Estimated by a model fitted to DFT

Within ML-predicted r²SCAN+rVV10, Fm-3m Th(111) on P63/mmc AlTi4N3(0001) is found to have a W_sep of 3.25 J m⁻².
Within ML-predicted r²SCAN+rVV10, F-43m GaAs(111)B on Fm-3m SnTe(111) is found to have a W_sep of 0.84 J m⁻².